Properties predicted by machine learning for known or invented materials:

Task: estimate the ML-r2SCAN+rVV10 result for Ag1 Cs1 La2 Se4 (space group R3m, rhombohedral).
Answer: m_e* 0.9 m_0

Task: estimate the ML-r2SCAN+rVV10 result for a-Ge₂As₂₃Te₇₅ (remark: a learned potential made the glass).
Answer: E_form 0.1 eV/atom

Task: estimate the ML-r2SCAN+rVV10 result for Al2 Bi1 P1 (space group I4̄2d, tetragonal).
Answer: isotopically pure average lattice thermal conductivity at 300 K (r2SCAN, BTE) 20 W m-1 K-1

Q: What does ML-r2SCAN+rVV10 give for the TaO₂(100)/CuTe(001) interface (remark: this method failed a lab check)?
A: The ideal work of separation is 0.3 J/m2.

Q: What does ML-r2SCAN+rVV10 give for Ca2 Ge1 I2 Sr1 (space group C2/m, monoclinic)?
A: The estimated E_gap is 0.7 eV.

Q: What does ML-DFT (r2SCAN) give for Al1 H12 Ir1 Y2 (space group P1, triclinic)?
A: The formation energy is -0.4 eV/atom.

Task: estimate the ML-DFT (r2SCAN) result for Sr4LiY5Mo6Se18 (space group P-1).
Answer: formation energy -1.6 eV/atom

Q: What does ML-r2SCAN+rVV10 give for the PtAl(100)/rhombohedral Al₂O₃(011̄2) interface (remark: this method failed a lab check)?
A: The ideal work of separation is 1.4 J/m2.